compound & space group & case & theory & remark & result \\
\hline
MgZn2Sn2Ge2 & P-3m1 & - & ML-GGA-PBEsol & - & compression modulus 56 GPa \\
Tl (0001)/Ti-terminated Ti$_{2}$GaC (0001) interface & - & - & ML-r2SCAN+rVV10 & this method failed a lab check & work of separation 2.4 J/m2 \\
In$_{0.125}$Al$_{0.625}$Ga$_{0.25}$N/GaN interface (substrate: AlN(0001)) & - & - & ML-HSE06 with spin–orbit coupling & this method failed a lab check & valence band offset ΔE$_{v}$ (positive if lower in the second layer) -0.3 eV \\
Bi/AlN (000-1) Schottky junction & - & - & ML-r2SCAN with HSE06 band edges & this method failed a lab check & E$_{c}$ − E$_{F}$ at the interface 3.4 eV \\
Hf$_{10}$Ga$_{2}$Co$_{3}$Pt$_{5}$ & No. 82 & - & ML-r²SCAN & - & shear modulus G 55 GPa \\
non-crystalline (HfO$_{2}$)$_{0.402}$(SnO$_{2}$)$_{0.378}$(In$_{2}$O$_{3}$)$_{0.134}$(Ga$_{2}$O$_{3}$)$_{0.085}$ & - & - & ML-r²SCAN & a learned potential made the glass & static dielectric constant 16 \\
amorphous In62Ga15Sn13W10 oxide & - & - & ML-r2SCAN+rVV10 & a learned potential made the glass & mass per unit volume 6.7 g/cm^3 \\
Ba$_{5}$As$_{6}$ & No. 156 & (0001) face & ML-r²SCAN & - & surface energy 0.5 J/m2 \\
Al$_{0.6875}$In$_{0.3125}$As/Al$_{0.9375}$Ga$_{0.0625}$As$_{0.625}$Sb$_{0.375}$ interface (substrate: InP(001)) & - & - & ML-HSE06 with spin–orbit coupling & this method failed a lab check & conduction band offset ΔE$_{c}$ (positive if lower in the first layer) 0.1 eV \\
C14H16O2 & P21 & - & ML-r2SCAN+rVV10 & - & shear modulus G 6 GPa \\
V$_{3}$Co$_{2}$Ru & No. 164 & (11-22) face & ML-r²SCAN & - & surface energy 2.9 J/m2 \\
ZrN9Al2 & P4/mmm & - & ML-r²SCAN & - & estimated band-gap energy 0.0 eV \\
HfCoNiCu & No. 47 & (111) face & ML-r²SCAN & - & work function 4.6 eV \\
SrZnAsF & No. 129 & (102) face, from the bulk band edges & ML-r²SCAN & - & ionization potential 3.7 eV \\
CsCuThTe$_{3}$ & No. 63 & - & ML-r2SCAN+rVV10 & - & effective hole mass 0.8 m_e \\
YIr2 on Ge(111) & - & - & ML-r2SCAN with HSE06 band edges & this method failed a lab check & E$_{c}$ − E$_{F}$ at the interface 0.5 eV \\
scheelite CaWO$_{4}$ & - & $\mathrm{Ca_{W}}$ center & ML-HSE & further charges may be stable & donor level (+/0) above E$_{v}$ 1.9 eV \\
stack of two Bi$_{4}$S$_{3}$Se$_{3}$ monolayers & - & - & ML-r2SCAN+rVV10 & this method failed a lab check & work of separation 0.29 J/m2 \\
a-Sm$_{0.6}$Si$_{0.4}$O$_{1.7}$ gate dielectric on 4H-SiC & - & - & ML-r2SCAN with hybrid band edges & a learned potential made the glass; this method failed a lab check; 4f levels left out & conduction band discontinuity (insulator relative to the semiconductor) 1.3 eV \\
Sr$_{7}$Al$_{2}$Cu$_{2}$Ge$_{5}$ & No. 58 & - & ML-r²SCAN & - & ΔH$_{f}$ -0.6 eV atom⁻¹ \\
Pb2CaSe2F2 & P-4m2 & - & ML-HSE & - & high-frequency relative permittivity 7.2 \\
SrPd$_{2}$As$_{2}$ & No. 123 & (103) face & ML-r²SCAN & - & work function 3.7 eV \\
MoSe$_{2}$ monolayer/RuAl (110) interface & - & - & ML-r2SCAN+rVV10 with HSE06 band edges & this method failed a lab check & E$_{c}$ − E$_{F}$ at the interface 0.8 eV \\
Cd2GeSnSe4 & I-42m & Cd migration by the vacancy mechanism, charge: 1, path: the easiest & ML-r2SCAN on a learned potential's paths & - & activation barrier for hopping 0.7 eV \\